Estimates, from a fitted model

# ML-estimated energy gap [eV]; ML-estimated enthalpy of formation [eV/atom]; ML-estimated high-frequency dielectric constant; ML-estimated highest Raman-active frequency [cm⁻¹]
TaNi2RhO6 | 2.25 -1.82 5.5 769
Al0.64In0.13Ga0.2277Co0.0023N | 4.02 -1.21 4.56 796
Mg0.5Ni0.5O | 4.09 -2.17 3.92 505
Yb4Ti(SeO)4 | 0.88 -2.67 7.6 512
BaGe2.85Si0.15 | 0.67 -0.44 13.3 282
ZnHg3(OCl2)2 | 2.79 -0.94 3.71 670
TlBi0.25Sb0.75Te2 | 0.16 -0.23 36.1 120
Tl2SbP2S7 | 2.24 -0.39 6.3 560
RbGd2Ag3S5 (Cmcm) | 2.30 -1.35 6.3 308
AlTe2PO8 | 4.66 -2.03 3.62 1065
Sc2NiO4 | 3.36 -3.12 4.07 691
Zn2WSO7 | 4.52 -1.82 3.20 1116
Cs2SnCl0.8I0.2Br5 (Fm-3m) | 2.81 -1.50 3.20 250
Cs2SnI0.3Cl5.7 | 3.90 -1.75 2.81 316
KAlS2 (R-3m) | 4.36 -1.56 3.62 493
HgAl0.1Cr1.9Se4 | 0.73 -0.61 10.0 311
Cs2.1K0.9Sb | 1.18 -0.54 6.5 114
InSb1.6Bi0.4S4Cl (C2/m) | 1.68 -0.55 9.2 335
BeS0.3O0.7 | 6.23 -2.51 3.71 839
Cs2Ge(AsSe3)2 | 1.67 -0.62 6.1 305
CuBiHCl2 | 1.56 -0.55 6.0 1375
europium triiodide | 1.71 -1.50 5.5 144
Ni0.04Mn0.96C2N2 | 4.03 0.06 3.16 2213
AlInGaSb3 | 0.88 -0.22 12.8 321
Na2MgSn3S8 | 2.21 -0.89 5.2 374
Eu2InAuO6 | 1.98 -2.26 5.7 644
Cs2NaBiI0.5Br5.5 | 2.49 -1.47 3.73 179
Cu2GeSe0.29S2.71 | 1.54 -0.38 9.1 403
Ba4MoN4Br2 | 2.37 -1.40 4.71 919
Ta2SnS6 (C2/c) | 1.02 -0.90 12.2 422
Na2HfIn2S6 | 2.59 -1.25 5.1 379
Ho3WO6F3 | 3.99 -3.57 3.68 875